ML-r2SCAN+rVV10 gives the (10-12) surface plane of Al1 La1 N2 in P3121, trigonal a surface energy of 1.99 J/m2.
ML-DFT (r2SCAN) gives the (010) surface plane of Cs1 Hg1 Se3 Y1 in Cmcm, orthorhombic a surface energy of 0.23 J/m2.
ML-DFT (r2SCAN) predicts that the (11-23) surface plane of C1 Hf6 Zr2 in R-3m, rhombohedral has a surface energy of 1.94 J/m2.
ML-r2SCAN+rVV10 predicts that the (10-1) surface plane of As2 Ba6 F1 P1 in P21/c, monoclinic has a surface energy of 0.48 J/m2.
ML-r2SCAN+rVV10 predicts that the (100) surface plane of H1 Na1 Te1 in Pbca, orthorhombic has a surface energy of 0.23 J/m2.
ML-DFT (r2SCAN) gives the (10-12) surface of AlRuGe in P-62m a surface energy of 1.34 J/m2.
ML-DFT (r2SCAN) gives the (01-18) surface plane of Hf5 N5 Sc1 in R3m, rhombohedral a surface energy of 1.77 J/m2.
ML-DFT (r2SCAN) gives the (012) surface plane of Nb2 O10 Ti1 W1 in P21/m, monoclinic a surface energy of 0.71 J/m2.
ML-r2SCAN+rVV10 predicts that the (110) surface of LiAgCl2 in I-42d has a surface energy of 0.35 J/m2.
ML-DFT (PBEsol) predicts that the (107) surface of V2Ca3H in I-4m2 has a surface energy of 0.67 J/m2.
ML-DFT (r2SCAN) predicts that the (11-20) surface plane of Al4 Ca2 Ge7 Ni15 P3 Si3 in R3, rhombohedral has a surface energy of 1.40 J/m2.
ML-DFT (r2SCAN) predicts that the (210) surface of BaAl4Se7 in Pmn21 has a surface energy of 0.46 J/m2.
ML-DFT (PBEsol) gives the (2-1-13) surface plane of Nb1 O24 P6 Sb3 in R3, rhombohedral a surface energy of 0.65 J/m2.
ML-DFT (r2SCAN) gives the (110) surface plane of Ce3 Pd20 Si6 in Fm-3m, cubic a surface energy of 1.46 J/m2.
ML-r2SCAN+rVV10 predicts that the (11-20) surface plane of Co1 O1 S1 Sr1 in P63mc, hexagonal has a surface energy of 1.00 J/m2.
ML-DFT (r2SCAN) gives the (20-23) surface of Ti2In3Al in P63/mmc a surface energy of 1.01 J/m2.
ML-DFT (r2SCAN) gives the (010) surface plane of Ge3 Si1 V4 Zr4 in Pmmn, orthorhombic a surface energy of 1.99 J/m2.
ML-DFT (r2SCAN) gives the (210) surface of YAlN2 in Pna21 a surface energy of 1.55 J/m2.
ML-DFT (r2SCAN) gives the (102) surface plane of Cs2 Ga1 P3 Sr1 in I-42d, tetragonal a surface energy of 0.34 J/m2.
ML-DFT (r2SCAN) gives the (101) surface plane of Co3 Gd3 Si4 Zn2 in C2, monoclinic a surface energy of 1.47 J/m2.
ML-DFT (r2SCAN) gives the (2-1-13) surface plane of K2 Nb1 O6 Sb1 in R3, rhombohedral a surface energy of 0.64 J/m2.
ML-DFT (r2SCAN) predicts that the (001) surface of GeIr2O5 in Cmcm has a surface energy of 0.81 J/m2.
ML-DFT (PBEsol) predicts that the (010) surface plane of Au5 Ru3 in Cmmm, orthorhombic has a surface energy of 1.09 J/m2.
ML-DFT (r2SCAN) predicts that the (10-10) surface plane of Ni6 P1 Sb2 in P-62m, hexagonal has a surface energy of 0.99 J/m2.